Ca₃VN₃(100) with an Y₂MoO₆(100) overlayer, coincidence cell 2 by ML-r2SCAN+rVV10 (remark: this method failed a lab check) → separation work 1.45 J m-2
non-crystalline Hf₀.₅₈Zn₀.₄₂O₁.₅₈ by ML-r2SCAN+rVV10 (remark: a learned potential made the glass) → material density 8.26 g/cm3